Calculated results with some random noise added

At the approximate hybrid DFT (HSE06) level, the V(O)–Ta(Hf) center in HfZrO4 (Pc) (ordered alloy) shows a pairing energy (Ta(Hf)^{×} + V(O)^{×} ⇌ (Ta(Hf)-V(O))^{×}, positive if bound) of 0.49 eV.
According to approximate hybrid DFT (HSE06), the H(i)–P(Si) center in 3C-SiC (F-43m) has a pairing energy (P(Si)^{•} + H(i)^{•} ⇌ (P(Si)-H(i))^{••}, positive if bound) of -0.43 eV.
At the approximate hybrid DFT (HSE06) level, the N(O)–N(O) center in sapphire (Al2O3) shows a pairing energy (N(O)′ + N(O)′ ⇌ (N(O)-N(O))′′, positive if bound) of -0.64 eV.
According to approximate hybrid DFT (HSE06), the La(Zr)–Ca(Zr) center in monoclinic ZrO2 (remark: the host may rearrange around Ca_Zr–La_Zr(+2); the host may rearrange around Ca_Zr(0); the host may rearrange around La_Zr(+2)) has a pairing energy (Ca(Zr)^{×} + La(Zr)^{••} ⇌ (Ca(Zr)-La(Zr))^{••}, positive if bound) of 0.81 eV.